Estimates, from a fitted model

For each compound: ML-estimated fundamental gap [electron-volts]; ML-estimated elastic modulus E [GPa]; ML-estimated volume per atom [Å³]; ML-estimated formation enthalpy per atom [eV/atom]; ML-estimated thermal conductivity κ [W m⁻¹ K⁻¹]
Eu$_{3.97}$Sm$_{0.03}$Bi$_{2}$O (europium samarium bismuth oxide) (I4/mmm) | 0.44 65 30 -1.66 1.13
Zn$_{6}$PClS$_{5}$ | 2.69 75 20 -0.94 1.87
Sn$_{0.95}$Ga$_{0.05}$O$_{2}$ (tin gallium oxide) | 3.91 250 11.8 -1.99 51
In0.26Ga1.74HgSe4 | 1.88 53 26 -0.61 1.12
Ba(HS)$_{2}$ | 3.98 26 21 -1.14 2.27
KAl$_{3}$S$_{5}$ (potassium aluminum sulfide) | 4.12 39 24 -1.46 2.01
C$_{6}$Na$_{4}$S$_{3.99}$Se$_{0.01}$ | 3.48 24 18.8 -0.25 2.32
KSrScSb$_{2}$ (potassium strontium scandium antimonide) | 0.83 42 34 -0.95 1.81
LiYS$_{0.12}$O$_{1.88}$ | 5.47 150 13.1 -3.21 3.79
K$_{0.03}$CuBi$_{0.97}$O$_{3}$ (potassium copper bismuth oxide) | 1.00 90 13.0 -0.99 2.37
MgTe0.3Mo0.7O4 | 3.78 120 12.3 -2.25 2.74
Ca0.02Pb0.98HfO3 | 3.59 170 14.1 -2.74 2.21
cubic HgO$_{4}$Sc$_{2}$ (Fd$\bar{3}$m) | 3.43 140 12.9 -2.93 4.33
CdSiSb2 | 0.99 64 29 -0.03 4.68
Sm$_{2}$Mn$_{2}$O$_{7}$ (samarium manganese oxide) | 1.73 240 11.4 -2.89 3.93
CsMnH4Br3O2 | 4.86 19 19.7 -1.30 0.74